Values estimated by a neural network (not first-principles results):

When ZrSe$_{3}$ (001) on a Te (10$\bar{1}$0) substrate is calculated with ML-r²SCAN+rVV10 with HSE06 band edges, the E$_{v}$(ZrSe$_{3}$) - E$_{v}$(Te) is -0.92 eV.
When ZnF$_{2}$ (110) on a CuInSe$_{2}$ (101) substrate, coincidence cell 2 is calculated with ML-r²SCAN+rVV10 with HSE06 band edges, the E$_{v}$(ZnF$_{2}$) - E$_{v}$(CuInSe$_{2}$) is -4.31 eV.
We ran ML-r²SCAN+rVV10 with HSE06 band edges on tetragonal GeO$_{2}$ (100) on a KF (100) substrate and found that its E$_{v}$(GeO$_{2}$) - E$_{v}$(KF) is -1.37 eV.
When CdTe (110) on a CsPbF$_{3}$ (110) substrate is calculated with ML-r²SCAN+rVV10 with HSE06 band edges, the E$_{v}$(CdTe) - E$_{v}$(CsPbF$_{3}$) is 0.56 eV.
When TiS$_{2}$ (0001) on a GaSe (0001) (P6$_{3}$/mmc) substrate is calculated with ML-r²SCAN+rVV10 with HSE06 band edges, the E$_{v}$(TiS$_{2}$) - E$_{v}$(GaSe) is -0.28 eV.
We ran ML-r²SCAN+rVV10 with HSE06 band edges on Fd-3m ZnAl2S4(110) on F-43m GaN(110) and found that its E$_{v}$(ZnAl$_{2}$S$_{4}$) - E$_{v}$(GaN) is -0.14 eV.
We ran ML-r²SCAN+rVV10 with HSE06 band edges on Fm-3m K2Se(111) on P4/nmm LaCuOS(001) and found that its E$_{v}$(K$_{2}$Se) - E$_{v}$(LaCuOS) is -0.82 eV.
When Ba$_{3}$As$_{14}$ (001) on a CuScS$_{2}$ (11$\bar{2}$0) substrate is calculated with ML-r²SCAN+rVV10 with HSE06 band edges, the E$_{v}$(Ba$_{3}$As$_{14}$) - E$_{v}$(CuScS$_{2}$) is -0.52 eV.